# Output of a DFT surrogate

Formula & Method & Remark & Electron barrier [eV] \\
\hline
Fd-3m La2Hf2O7(110) covered by I4/m Ti5Se4(100) & ML-r²SCAN+rVV10 with HSE06 band edges & this method failed a lab check & 1.7 \\
P63/mmc TlInS2(0001) covered by P63/mmc TaS2(0001) & ML-r²SCAN+rVV10 with HSE06 band edges & this method failed a lab check & 0.9 \\
Pna21 BeSiN2(010) covered by P63/mmc C(0001) & ML-r²SCAN+rVV10 with HSE06 band edges & this method failed a lab check & 3.5 \\
C2/m Al2O3(100) covered by Fm-3m La(110) & ML-r²SCAN+rVV10 with HSE06 band edges & this method failed a lab check & 1.2 \\
I4/mmm SrGa4(103) on P63mc AlN(10-10), fit 2 & ML-r²SCAN+rVV10 with HSE06 band edges & this method failed a lab check & 2.6 \\
P42/mnm RuO2(100) on 4H SiC(11-20) & ML-r²SCAN+rVV10 with HSE06 band edges & this method failed a lab check & 2.2 \\
P4/mmm PdHg(101) on Pnma Ca3SiO(100) & ML-r²SCAN+rVV10 with HSE06 band edges & this method failed a lab check & 0.8 \\
I4/mmm Rb2CaH4(001) covered by Fm-3m HoTe(100) & ML-r²SCAN+rVV10 with HSE06 band edges & this method failed a lab check; 4f levels left out & 0.7 \\